Machine-learning estimates, not calculations

Crystal, Space group, System, Theory, Remark, Result
3C-SiC, -, (Fe_Si + Ti_C) complex, ML-predicted HSE06, shallow levels aren't counted, (2+/+) thermodynamic transition level below the conduction band edge 1.65 eV
α-beryllium monoxide, -, cobalt interstitial next to silver at the beryllium position, surrogate HSE06, -, association energy (energy released on pairing) for (Ag_Be–Co_i)× formed from Ag_Be′ + Co_i• 1.35 eV
theta-Al2O3, -, (As_O + v_Al) complex, ML-predicted HSE06, shallow levels aren't counted, (-/2-) thermodynamic transition level above the valence band edge 3.43 eV
zinc-blende ZnS, F-43m, Al on Zn's site next to Sn on Zn's site, ML-estimated HSE06, shallow levels aren't counted, (3+/+) thermodynamic transition level above the valence band edge 1.5 eV
rutile GeO2, P42/mnm, (Lu_Ge + Ta_Ge) complex, ML-HSE06, shallow levels aren't counted, (+/0) thermodynamic transition level above the valence band edge 0.3 eV
CaF2, Fm-3m, "As migration by the interstitial mechanism, fluorite-type, charge -1", estimated r2SCAN, -, migration barrier 0.72 eV
HfSiO4, I41/amd, Si on Hf's site next to W on Si's site, surrogate HSE06, -, association energy (energy released on pairing) for neutral pair from neutral constituents 1.01 eV
InGaZnO4, P2/m, "vacancy of Zn next to interstitial Cr, an ordered alloy", surrogate HSE06, -, association energy (energy released on pairing) for (v_Zn–Cr_i)× formed from v_Zn′′ + Cr_i•• 3.57 eV